* Hf2TeO7 (P622): ML-DFT-r2SCAN estimated direct gap Eg^dir 3.23 eV
* K12Ca3Sn5Te4Se14 (C2/c, No. 15): ML-DFT-HSE06 estimated direct gap Eg^dir 2.25 eV
* Si3O3N2 (P-62c, No. 190): ML-DFT-HSE06 estimated direct gap Eg^dir 6.48 eV
* PrS2SbO9 (C2/c, No. 15): ML-DFT-HSE06 (remark: 4f levels left out) estimated direct gap Eg^dir 5.96 eV
* BeIn2S4 (I-42m, No. 121): ML-DFT-HSE06 estimated direct gap Eg^dir 2.82 eV
* BaBi2O4 (I4/mmm, No. 139): ML-DFT-HSE06 estimated direct gap Eg^dir 1.90 eV
* NaSeH (Aem2, No. 39): ML-DFT-HSE06 estimated direct gap Eg^dir 3.38 eV
* Li2BiSbSe4 (P21/m): ML-DFT-HSE06 estimated direct gap Eg^dir 1.48 eV